Estimates for ideal, clean interfaces

| crystal | functional | remark | separation work [J m⁻²] |
|---|---|---|---|
| Ni (111)/MgTiO3 (10−14) | ML-estimated r2SCAN+rVV10 | this method failed a lab check: a work of adhesion's change between two substrates | 1.28 |